Surrogate-model predictions (not simulated directly):

We ran ML-r²SCAN on Al4Pd4Ta5Ti5Zn4 in No. 99 and found that its bulk modulus K is 154 GPa. We ran ML-r2SCAN+rVV10 on a-Ge17S18Te65 (remark: a learned potential made the glass) and found that its Young's modulus is 19.0 GPa. We ran ML-r²SCAN on the (10-17) surface plane of C3Ta2Y2 in No. 166 and found that its specific surface energy is 1.54 J m⁻². When Ba2YTaO6 in P21/c is calculated with ML-r²SCAN, the mean κ_lat at room temperature with no phonon–isotope scattering (r2SCAN phonon BTE) is 2.22 W/m-K. We ran ML-r2SCAN+rVV10 on cubic FeCo(110) on a monoclinic Y2SiO5(11-1) substrate (remark: this method failed a lab check) and found that its work of separation (WoS) is 1.25 J m⁻². When GdSe3Si in No. 14 (at a temperature of 300 K) is calculated with ML-r²SCAN, the isotope-pure lattice thermal conductivity (LTC) is 1.00 W/m-K. When the Ba_La + La_Ba antisite pair in Ba2LaO6Ru in No. 14 (charge: 0) is calculated with ML-r²SCAN, the antisite pair formation energy (nearby sites) is 1.54 eV. We ran ML-r²SCAN on the interface between NbNi and HfSiO4, with 4.5 O/nm² at the interface (remark: a learned potential made the glass; this method failed a lab check) and found that its eWF is 4.61 eV. When C22H24Cd2N10O12S2 in P-1 is calculated with ML-r2SCAN+rVV10, the valence-band hole effective mass is 12.9 m_0. When the (001) surface plane of CdGeSe4Zn2 in No. 121 (from the bulk band edges) is calculated with ML-r²SCAN, the ionization energy is 4.91 eV. When HgF2 in P42/mnm is calculated with ML-r2SCAN0, the static k value is 8.6. When the (10-11) surface plane of Pb6Ra3S7Te2 in No. 162 is calculated with ML-r2SCAN+rVV10, the specific surface energy is 0.44 J m⁻². We ran ML-r²SCAN on a-Si0.72Y0.28OxNy (N/(N+O) = 0.07) (remark: a learned potential made the glass) and found that its energy of formation is -3.00 eV atom⁻¹. We ran ML-r²SCAN on the La_Y + Y_La antisite pair in LaN6Y5 in No. 12 (charge: 0) and found that its antisite pair formation energy (nearby sites) is 0.09 eV. We ran ML-r²SCAN on GaO6ScTe in No. 113 and found that its mean κ_lat at room temperature with no phonon–isotope scattering (r2SCAN phonon BTE) is 14.7 W/m-K. When Hg0.3125Mg0.6875Se/Hg0.5625Zn0.25Mg0.1875S on In0.25Al0.75As(001) is calculated with ML-HSE06 with spin–orbit coupling (remark: this method failed a lab check), the conduction band offset (second layer relative to the first layer) is -0.50 eV.